Formula & Space group & Case & Theory & Remark & Result \\
\hline
ZnCd$_{7}$Te$_{8}$ & F$\bar{4}$3m, #216 & H at an interstitial site, growth conditions most conducive to defect formation & ML-r2SCAN+rVV10 with HSE06 band edges & further charges may be stable & formation energy with Fermi level in mid gap 1.91 eV \\
YIn3 on SiGe(001) & - & - & ML-r2SCAN with HSE06 band edges & this method failed a lab check & electron barrier 0.34 eV \\
TaBiTe & P4/nmm, #129 & - & ML-r2SCAN & - & formation energy -0.11 eV/atom \\
PtCoO$_{2}$/AlSb (001) & - & - & ML-r2SCAN with HSE06 band edges & this method failed a lab check & electron barrier 1.18 eV \\
Al$_{4}$Ir$_{3}$CuCa$_{2}$ & P$\bar{4}$m2, #115 & - & ML-r2SCAN & - & plasma frequency 4.19 eV \\
V3Pt on F-terminated diamond(001) & - & - & ML-r2SCAN with HSE06 band edges & this method failed a lab check & electron barrier 0.67 eV \\
a-Pr$_{0.8}$Zr$_{0.2}$O$_{1.6}$/4H-SiC interface & - & - & ML-r2SCAN with hybrid band edges & a learned potential made the glass; this method failed a lab check; 4f levels left out & electron barrier 0.03 eV \\
amorphous Co–Ge–H (42 at.% Co, 43 at.% Ge and 15 at.% H, density 2.255 g/cm³) & - & - & ML-r2SCAN+rVV10 & a learned potential made the glass & Young's modulus 118 GPa \\
Zn (0001)/V$_{2}$C (111) interface & - & - & ML-r2SCAN+rVV10 & this method failed a lab check & work of separation 2.70 J/m² \\
BeSiN$_{2}$ (beryllium silicon nitride) & Pmc2$_{1}$, #26 & (010)-oriented surface & ML-r2SCAN+rVV10 & - & ionization potential 6.53 eV \\
film of crystalline IrC on a-Al$_{2}$O$_{3}$ & - & - & ML-r2SCAN & a learned potential made the glass & unrelaxed work of separation 1.48 J/m² \\
K2Au & I4/mcm & - & ML-r2SCAN & - & bulk modulus 13.2 GPa \\
MoGaS$_{2}$ & P$\bar{3}$m1, #164 & - & ML-r2SCAN & - & predicted band gap 0.00 eV \\
La3Ir on amorphous HfSiO4 & - & - & ML-r2SCAN & a learned potential made the glass & unrelaxed work of separation 2.45 J/m² \\
Zn (0001)/Ti-terminated Ti$_{2}$GaC (0001) interface & - & - & ML-r2SCAN+rVV10 & this method failed a lab check & work of separation 3.51 J/m² \\
TiC/α-Ga$_{2}$O$_{3}$ (0001) & - & - & ML-r2SCAN & - & interface energy -2.69 J/m² \\